These calculated values have been blurred a little, so none is exact

hafnium zirconate (space group Pc), Si–Ga defect pair (Si_Hf–Ga_Hf), an ordered alloy; approximate DFT-HSE06 (remark: some electrons of Ga_Hf–Si_Hf(-3) may be the host's own); (−1/−3) CTL above the VBM 5.1 eV
3C-gallium monophosphide, H–Mg defect pair (Hᵢ–Mg_Ga); approximate DFT-HSE06; (0/−2) CTL above the VBM 1.89 eV
low quartz (silicon(IV) oxide), Ga–Al defect pair (Ga_Si–Al_Si); approximate DFT-HSE06 (remark: the host may rearrange around Al_Si–Ga_Si(+1)); (+1/0) CTL above the VBM 0.23 eV
baddeleyite-type hafnium(IV) oxide, Y–S defect pair (Y_Hf–S_O); approximate DFT-HSE06 (remark: a level of S_O–Y_Hf may be missing); (+3/+1) CTL above the VBM 1.82 eV
elemental silicon-I, Si–Sb defect pair (Siᵢ–Sb_Si); approximate DFT-HSE06 (remark: Sb_Si–Si_i(+1) is lower with its parts further apart); (+1/0) CTL above the VBM 0.94 eV
4H-carborundum (space group P6₃mc), S–As defect pair (S_C–As_Si); approximate DFT-HSE06; (+2/+1) CTL above the VBM 1.31 eV
zircon-type hafnium(IV) silicate, N–F defect pair (N_O–F_O); approximate DFT-HSE06; (+2/+1) CTL above the VBM 1.26 eV
hexagonal gallium mononitride, Sc–C defect pair (Sc_Ga–C_N); approximate DFT-HSE06; (0/−1) CTL above the VBM 1.32 eV
corundum (aluminum(III) oxide), Zn–C defect pair (Zn_Al–C_Al); approximate DFT-HSE06; (+3/+2) CTL above the VBM -0.02 eV
wurtzite BeO (space group P63mc), Li on Be's site next to Li on Be's site; approximate DFT-HSE06; (+1/0) CTL above the VBM 0.06 eV
hexagonal lanthanum sesquioxide, N–Hf defect pair (N_O–Hf_La); approximate DFT-HSE06 (remark: Hf_La–N_O(+5) may not be converged); (+5/+3) CTL above the VBM 1.52 eV
cubic Y2O3 (space group Ia-3), vacancy of O next to interstitial H; approximate DFT-HSE06 (remark: the atom fills the vacancy); (+3/+1) CTL above the VBM 1.68 eV
monoclinic zirconium(IV) oxide, La–C defect pair (La_Zr–C_O); approximate DFT-HSE06 (remark: the host may rearrange around C_O–La_Zr(+5); C_O–La_Zr(+5) may not be converged); (+5/+3) CTL above the VBM 2.55 eV
zinc-blende cadmium(II) telluride, As–As defect pair (As_Te–As_Te); approximate DFT-HSE06 (remark: a lower state of As_Te–As_Te(+1) may be missing); (+2/+1) CTL above the VBM 0.12 eV
beta-gallium sesquioxide (space group C2/m), Zn–N defect pair (Zn_Ga–N_O); approximate DFT-HSE06 (remark: N_O–Zn_Ga(+1) is lower with its parts further apart; N_O–Zn_Ga(+1) has rearranged away from the named sites; the host may rearrange around N_O–Zn_Ga(+1)); (+2/+1) CTL above the VBM 1.93 eV
wurtzite aluminium nitride, N self-interstitial (Nᵢ); approximate DFT-HSE06; (+1/0) CTL above the VBM 2.1 eV
cubic boron nitride, Mg–Be defect pair (Mg_B–Be_B); approximate DFT-HSE06; (0/−1) CTL above the VBM 0.51 eV
cubic gallium monoarsenide, H–vacancy defect pair (Hᵢ–V_As); approximate DFT-HSE06 (remark: v_As–H_i can rearrange into a lower defect); (+2/0) CTL above the VBM 0.4 eV
argutite (germanium(IV) oxide), H–N defect pair (Hᵢ–N_O); approximate DFT-HSE06; (+1/0) CTL above the VBM 0.69 eV
cubic gallium(III) antimonide, vacancy–Be defect pair (V_Sb–Be_Ga); approximate DFT-HSE06; (+2/0) CTL above the VBM -0.32 eV
cubic calcium difluoride, vacancy–Y defect pair (V_F–Y_Ca); approximate DFT-HSE06; (0/−1) CTL above the VBM 9.05 eV
sphalerite zinc monoselenide, vacancy–Li defect pair (V_Zn–Li_Zn); approximate DFT-HSE06 (remark: Li_Zn–v_Zn can rearrange into a lower defect); (−1/−2) CTL above the VBM 1.08 eV
B4 zinc monoxide, vacancy–Al defect pair (V_Zn–Al_Zn); approximate DFT-HSE06; (0/−1) CTL above the VBM 1.13 eV
cubic zinc telluride, vacancy–P defect pair (V_Te–P_Te); approximate DFT-HSE06 (remark: the host may rearrange around P_Te–v_Te(-1); P_Te–v_Te can rearrange into a lower defect); (+1/−1) CTL above the VBM 1.54 eV
sinoite (disilicon dinitride oxide), vacancy–C defect pair (V_O–C_N); approximate DFT-HSE06; (0/−1) CTL above the VBM 2.87 eV
cubic zinc monosulfide, vacancy–vacancy defect pair (V_Zn–V_S); approximate DFT-HSE06 (remark: the host may rearrange around v_S–v_Zn(+2)); (+2/0) CTL above the VBM 0.13 eV
tungstenite (tungsten(IV) sulfide) (space group P6₃/mmc), H–vacancy defect pair (Hᵢ–V_S); approximate DFT-HSE06; (0/−1) CTL above the VBM 0.48 eV
cubic boron monoarsenide, vacancy–C defect pair (V_As–C_As); approximate DFT-HSE06 (remark: C_As–v_As(0) can rearrange into a lower defect; C_As–v_As(-1) can rearrange into a lower defect); (0/−1) CTL above the VBM 0.93 eV
rutile SnO2 (space group P42/mnm), Al on Sn's site next to N on O's site; approximate DFT-HSE06 (remark: Al_Sn–N_O(+3) has rearranged away from the named sites); (+3/−1) CTL above the VBM 1.91 eV
beta-Si3N4 (space group P63/m), C on N's site next to a vacancy of N; approximate DFT-HSE06; (+2/0) CTL above the VBM 1.33 eV